# Predictions of a model fitted to DFT for known or invented materials (not calculations)

| Crystal | Space group | Case | Theory | Remark | Result |
|---|---|---|---|---|---|
| fcc Rh | - | dilute solid solution of gallium | ML-DFT (r2SCAN) | - | dissolution energy from the elemental solute -1.23 eV |
| MoRu/amorphous ZrO2, with 4.5 interfacial O atoms per nm² | - | - | ML-DFT (r2SCAN) | a learned potential made the glass | rigid work of separation 3.03 J/m^2 |
| monoclinic KErW2O8 | - | (001) slab, from the bulk band edges | ML-DFT (r2SCAN) | 4f levels left out | ionisation energy 7.79 eV |
| SrCo2 | I4/mmm | - | ML-DFT (r2SCAN) | - | average linear thermal expansion coefficient at 300 K 15.4 ppm/K |
| FeSb | Pnma | (101) surface | ML-DFT (r2SCAN) | - | E_vac − EF 4.61 eV |
| In0.1875Al0.125Ga0.6875As/GaAs on Al0.375Ga0.625P(001) | - | - | ML-HSE06 with spin–orbit coupling | this method failed a lab check | barrier height for holes going from In0.1875Al0.125Ga0.6875As to GaAs 0.01 eV |
| amorphous SiO2/HfO2 with a mixed-oxide dipole layer (75% Sn, 25% Ta) | - | - | ML-DFT (r2SCAN) | a learned potential made the glass; this method failed a lab check; the HfO2 is largely crystalline | threshold voltage shift -0.092 V |
| WIr3 on InAlAs2(001) | - | - | ML-DFT (r2SCAN) | - | interfacial energy 1.30 J/m^2 |